Machine-learning estimates, not calculations

According to ML-HSE06, Fe hopping via vacancies in ZrO2 (space group P42/nmc) (tetragonal, on Zr's site, paired with a vacancy of Zr, charge 0) has a migration barrier of 3.22 eV.
At the surrogate HSE06 level, a single Nb atom replacing Al directly beside Zr occupying one Al site in alpha-Al2O3 (space group R-3c) shows a Fermi-level-dependent binding energy at the conduction band's bottom of 1.41 eV.
According to surrogate r2SCAN, Ta migration by the interstitial mechanism in In2O3 (space group Ia-3) (bixbyite, charge +1) has an activation energy for migration of 1.97 eV.
According to estimated HSE06, a H interstitial beside Cu substituting for Hf in monoclinic HfO2 (remark: shallow levels aren't counted) has a position of the -2/-4 level above the VBM of 4.99 eV.
According to ML-predicted HSE06, Cr on Si's site next to S on Si's site in 3C-SiC (space group F-43m) has a binding energy of the neutral pair of 0.48 eV.
At the surrogate HSE06 level, a single Ca atom replacing Ga immediately neighbouring Cl on the N sublattice in wurtzite GaN shows a binding energy associated with Ca_Ga(-1) + Cl_N(+2) → Ca_Ga–Cl_N(+1) of 1.3 eV.
According to ML-estimated HSE06, a single Ni interstitial immediately neighbouring Ge at a site normally held by Ga in monoclinic Ga2O3 has a complex binding energy with E_F at mid-gap of -0.86 eV.
According to ML-estimated HSE06, B on Si's site next to Zn on Si's site in α-quartz SiO2 (space group P3221) has a fixed-charge binding energy for B_Si(-1) + Zn_Si(-2) → B_Si–Zn_Si(-3) of -1.76 eV.
According to estimated HSE06, the Ba_Al-H_i pair in wurtzite AlN has a complex binding energy with E_F at mid-gap of 1.85 eV.
According to ML-estimated r2SCAN, migration of interstitial Ta in GaAs (space group F-43m) (zinc-blende, charge +2) has an energy barrier for diffusion (excluding formation) of 1.87 eV.
At the ML-HSE06 hybrid DFT level, Ti on Si's site next to interstitial vanadium (V, which isn't a vacancy) in β-Si3N4 (space group P63/m) (remark: shallow levels aren't counted) shows a trap depth E_c − E_t (+1/0) of 2.85 eV.
At the surrogate HSE06 level, the first-neighbour pair formed by a single Fe interstitial and Fe at an interstitial site in silicon shows a E_B (neutral) of 0.35 eV.
According to surrogate HSE06, the Al_Zr substitutional defect and substitutional P on the O site side by side in HfZrO4 (space group Pc) (an ordered alloy) has a binding energy associated with Al_Zr(-1) + P_O(-1) → Al_Zr–P_O(-2) of 0.36 eV.
According to surrogate HSE06, substitutional As on the Si site with As substituting for Ge as its nearest neighbour in zinc-blende SiGe (an ordered alloy) has a binding energy for E_F pinned at the conduction band's bottom of 0.44 eV.
According to ML-HSE06, the nearest-neighbour pair of interstitial N and the C_La substitutional defect in hexagonal La2O3 (remark: shallow levels aren't counted) has a +2/0 level below the conduction band minimum of 2.89 eV.